# Output of a DFT surrogate (not calculations)

Task: estimate the ML-DFT-r2SCAN result for La$_2$MgGeO$_6$ (#14).
Answer: ion-clamped dielectric constant 4.32

Q: What does ML-r2SCAN+rVV10 give for La$_3$Y$_9$Ge$_{16}$ (#15)?
A: The elastic shear modulus is 48.9 GPa.

Task: estimate the ML-DFT-r2SCAN result for the (110) face of Ca$_5$Pt$_4$ (#14).
Answer: specific surface energy 0.85 J m⁻²

Task: estimate the ML-r2SCAN+rVV10 with HSE06 band edges result for Al(001)/LaAlO$_3$(10$\bar{1}$4).
Answer: E$_c$ − E$_F$ at the interface 1.03 eV

Task: estimate the ML-r2SCAN with HSE06 band edges result for a Si-site vacancy ($\mathrm{V_{Si}}$) in BaZn$_2$MgSi$_2$O$_8$ (#147) (under the most favorable growth conditions for the defect) (remark: further charges may be stable).
Answer: E$_{form}$ (E$_F$ at midgap) 5.54 eV

Task: estimate the ML-DFT-r2SCAN result for PtSi on a ZnTe(110) substrate.
Answer: specific interface energy γ$_i$ 0.87 J m⁻²

Q: What does ML-DFT-r2SCAN give for amorphous Si84Al16 oxynitride with 21% N (remark: a learned potential made the glass)?
A: The static dielectric constant ε$_0$ is 5.22.

Task: estimate the ML-r2SCAN with HSE06 band edges result for AuCu on a 6H-SiC(000$\bar{1}$) substrate (remark: this method failed a lab check).
Answer: E$_c$ − E$_F$ at the interface 1.09 eV